Estimates for ideal, clean interfaces

Calculations on Pm-3n Mo3Si(100) on I41/a BaMoO4(001) with estimated r²SCAN+rVV10 (remark: this method failed a lab check: work of separation) yield an ideal work of separation (W_sep) of 1.1 J/m^2.